Values estimated by a neural network for materials that may not exist (not calculations).

Q: What does ML-r2SCAN give for the La–Cu antisite pair in Cu1 La2 O6 Ru1 (P-1) (charge: 0)?
A: The total energy change on exchanging the positions of two nearby atoms is 2.35 eV.

Q: What does ML-r2SCAN+rVV10 with HSE06 band edges give for the Tl(0001)–single-layer h-BN interface (remark: this method failed a lab check)?
A: The n-type SBH is 2.17 eV.

Q: What does ML-r2SCAN+rVV10 with HSE06 band edges give for monolayer SnO on VSe2 (remark: this method failed a lab check)?
A: The n-type SBH is 2.77 eV.

Task: estimate the ML-r2SCAN+rVV10 with HSE06 band edges result for the Os(0001)–single-layer GeS interface (remark: this method failed a lab check).
Answer: n-type SBH 0.92 eV

Q: What does ML-r2SCAN+rVV10 give for the Ru(10-11)–single-layer HfSe2 interface?
A: The rigid work of separation is 1.45 J m⁻².

Q: What does ML-r2SCAN give for La1 Pd5 Sc4 (P4/mmm)?
A: The electrical resistivity at 300 K is 18.1 micro-ohm cm.

Task: estimate the ML-DD-RSH-CAM with spin-orbit coupling result for La1 Li1 O2 S2 Sb1 Sc1 (P1).
Answer: predicted bandgap 1.53 eV

Q: What does ML-HSE06+SOC give for the Ga0.9375Al0.0625As/In0.1875Al0.8125As0.8125Sb0.1875 heterojunction (substrate: AlAs0.875P0.125(001)) (remark: this method failed a lab check)?
A: The VBO (Al0.0625Ga0.9375As − In0.1875Al0.8125As0.8125Sb0.1875) is -0.01 eV.

Q: What does ML-r2SCAN give for the (112) surface plane of Al11 Cu1 Ti4 (I4/mmm)?
A: The surface energy is 1.58 J m⁻².

Task: estimate the ML-r2SCAN with HSE06's shift result for amorphous Ca46Ge16In21Se17 (remark: a learned potential made the glass; this method failed a lab check).
Answer: predicted Tauc gap 1.64 eV

Task: estimate the ML-r2SCAN result for Hf1 N3 Ta5 (C2/m).
Answer: E_form -1.07 eV atom⁻¹

Q: What does ML-r2SCAN with hybrid band edges give for the AlN0.27O1.09–GaSb interface (remark: a learned potential made the glass; this method failed a lab check)?
A: The conduction band discontinuity (Al1O1.09N0.27 minus GaSb) is 2.05 eV.

Q: What does ML-r2SCAN give for Hf1 O9 Sn2 Sr3 (P-3m1)?
A: The mh* is 1.96 m₀.

Q: What does ML-r2SCAN give for the (01-12) surface plane of B2 O6 Sc1 Tl1 (R-3)?
A: The surface energy is 0.91 J m⁻².

Q: What does ML-r2SCAN with HSE06's shift give for amorphous Hf82Cu18 oxide (remark: a learned potential made the glass; this method failed a lab check)?
A: The predicted Tauc gap is 4.41 eV.

Task: estimate the ML-r2SCAN result for Ca3 Cu8 P1 (I-4m2).
Answer: Drude plasma frequency 3.61 eV

Q: What does ML-r2SCAN with HSE06 band edges give for Al on the Zn site in P2 S6 Zn1 (C2/c) (remark: further charges may be stable)?
A: The (+/0) thermodynamic transition level above the valence band edge is 1.65 eV.

Q: What does ML-PBEsol give for the (111) surface of Nb6GeSr (Pm-3)?
A: The vacuum work function is 3.16 eV.

Task: estimate the ML-r2SCAN result for As1 Hf4 N2 Zn1 (P-6m2).
Answer: Drude plasma frequency 3.40 eV

Q: What does ML-HSE06 on a learned potential's paths give for Cl vacancy hopping in cesium tetrachloroplatinate (P4/mmm) (ion charge: -1, path: the easiest)?
A: The diffusion energy barrier is 0.48 eV.

Task: estimate the ML-r2SCAN+U result for Gd2 Hg1 O14 Si2 V4 (P3m1).
Answer: modulus of rigidity (G) 69 GPa

Task: estimate the ML-r2SCAN+rVV10 result for monolayer Bi2Te3 on Sn(100).
Answer: rigid work of separation 0.40 J m⁻²

Task: estimate the ML-HSE06 result for Al2 Lu1 O6 Sc1 (Pmn2_1) (remark: without LO-TO splitting).
Answer: highest-frequency Γ mode without LO–TO splitting 751 1/cm

Task: estimate the ML-r2SCAN+rVV10 with HSE06 band edges result for P21/c Co2Al9(001) on Cm B4C(010) (remark: this method failed a lab check).
Answer: n-type SBH 2.15 eV